{"compound": "IrRhZnZr", "space_group": "No. 119", "method": "ML-r2SCAN", "rms Fermi velocity [×10⁵ m/s]": 6.91}
{"compound": "HfMg₂Pd₃", "space_group": "No. 123", "method": "ML-r2SCAN", "rms Fermi velocity [×10⁵ m/s]": 6.61}
{"compound": "Ca₂Si₂Zr", "space_group": "No. 12", "method": "ML-r2SCAN", "rms Fermi velocity [×10⁵ m/s]": 2.46}
{"compound": "CrMoSc", "space_group": "No. 74", "method": "ML-r2SCAN", "rms Fermi velocity [×10⁵ m/s]": 2.75}